Machine-learning estimates, not calculations

crystal & case & theory & remark & donor level (+/0) above Ev [eV] \\
\hline
monoclinic hafnium oxide & S–Na complex (S_O–Na_i) & estimated HSE06 & shallow levels aren't counted & 5.3 \\